Rough figures, taken from calculations and perturbed at random

Q: What does approximate HSE06 give for Ge on Zr's site next to a vacancy of Zr in monoclinic ZrO2 in P21/c (remark: the host may rearrange around Ge_Zr–v_Zr(0); the host may rearrange around Ge_Zr–v_Zr(-2))?
A: The transition level above valence band (0/-2) is 1.81 eV.

Task: estimate the approximate HSE06 result for a nitrogen vacancy adjacent to germanium incorporated on the aluminum sublattice in wurtzite AlN.
Answer: transition level above valence band (+1/0) 3.84 eV

Q: What does approximate HSE06 give for the copper interstitial adjacent to silicon incorporated on the hafnium sublattice in monoclinic HfO2?
A: The transition level above valence band (+1/0) is 3.58 eV.

Task: estimate the approximate HSE06 result for a native oxygen interstitial adjacent to the hydrogen interstitial in cubic Y2O3 in Ia-3.
Answer: transition level above valence band (+1/-1) 1.82 eV

Task: estimate the approximate HSE06 result for tungsten incorporated on the indium sublattice adjacent to tin incorporated on the indium sublattice in bixbyite In2O3 in Ia-3.
Answer: transition level above valence band (+4/+3) 1.89 eV

Q: What does approximate HSE06 give for a phosphorus vacancy adjacent to oxygen incorporated on the phosphorus sublattice in ZB InP (remark: the host may rearrange around O_P–v_P(+2); at or just beyond a band edge in HSE06)?
A: The transition level above valence band (+4/+2) is -0.1 eV.

Q: What does approximate HSE06 give for the copper interstitial adjacent to gallium incorporated on the aluminum sublattice in α-Al2O3 in R-3c (remark: the host may rearrange around Ga_Al–Cu_i(-1))?
A: The transition level above valence band (+1/-1) is 6.86 eV.

Task: estimate the approximate HSE06 result for a vacancy of C next to a vacancy of C in C in Fd-3m.
Answer: transition level above valence band (-1/-2) 3.22 eV

Task: estimate the approximate HSE06 result for Au on Si's site next to Te on Si's site in diamond cubic Si in Fd-3m.
Answer: transition level above valence band (0/-1) 0.69 eV

Task: estimate the approximate HSE06 result for yttrium incorporated on the hafnium sublattice adjacent to strontium incorporated on the hafnium sublattice in ZrHfO4 in Pc (an ordered alloy).
Answer: transition level above valence band (0/-1) 1.34 eV

Q: What does approximate HSE06 give for the hydrogen interstitial adjacent to silver incorporated on the zinc sublattice in zinc-blende ZnS?
A: The transition level above valence band (+1/0) is -0.54 eV.

Task: estimate the approximate HSE06 result for silicon incorporated on the boron sublattice adjacent to magnesium incorporated on the boron sublattice in hexagonal BN (remark: the host may rearrange around Mg_B–Si_B(-1); the host may rearrange around Mg_B–Si_B(-2)).
Answer: transition level above valence band (-1/-2) 4.02 eV

Q: What does approximate HSE06 give for zinc incorporated on the tin sublattice adjacent to zinc incorporated on the tin sublattice in rutile SnO2 in P4_2/mnm (remark: Zn_Sn–Zn_Sn(-4) may not be converged)?
A: The transition level above valence band (-3/-4) is 2.52 eV.

Task: estimate the approximate HSE06 result for nitrogen incorporated on the oxygen sublattice adjacent to magnesium incorporated on the gallium sublattice in β-Ga2O3 (remark: Mg_Ga–N_O(+1) is lower with its parts further apart; Mg_Ga–N_O(+1) has rearranged away from the named sites; the host may rearrange around Mg_Ga–N_O(+1)).
Answer: transition level above valence band (+1/0) 1.96 eV

Task: estimate the approximate HSE06 result for the fluorine interstitial adjacent to fluorine incorporated on the oxygen sublattice in ZnGaInO4 in P2/m (an ordered alloy).
Answer: transition level above valence band (+2/+1) 0.02 eV

Q: What does approximate HSE06 give for F on O's site next to F on O's site in MgO in Fm-3m?
A: The transition level above valence band (+2/0) is 6.27 eV.

Q: What does approximate HSE06 give for lithium incorporated on the gallium sublattice adjacent to cadmium incorporated on the gallium sublattice in hexagonal GaN (remark: the host may rearrange around Cd_Ga–Li_Ga(0))?
A: The transition level above valence band (0/-2) is 0.8 eV.

Task: estimate the approximate HSE06 result for Hf on La's site next to N on O's site in hexagonal La2O3 in P-3m1.
Answer: transition level above valence band (+3/0) 2.61 eV

Q: What does approximate HSE06 give for Al on Si's site next to C on Si's site in beta-Si3N4 in P63/m?
A: The transition level above valence band (0/-1) is 1.52 eV.

Task: estimate the approximate HSE06 result for C on O's site next to Mg on Si's site in alpha-quartz SiO2 in P3221 (remark: C_O–Mg_Si(-3) may not be converged).
Answer: transition level above valence band (-2/-3) 6.54 eV